Predictions of a model fitted to DFT for materials that may not exist:

Formula	Space group	Functional	Enthalpy of formation [eV atom⁻¹]
CaY2Ge2	Cm	ML-DFT (r2SCAN)	-0.8